A fitted model's guesses for materials that may not exist (not simulated directly).

ML-r²SCAN predicts that a neutral La vacancy in La3Mg2Ag4Se6 (Cm) (La-rich) has a formation energy of 2.5 eV.

ML-r²SCAN predicts that the neutral Pd vacancy (V_Pd) in Ga₃Pd₄Si (Im-3m) (Pd-rich) has a formation energy of 0.8 eV.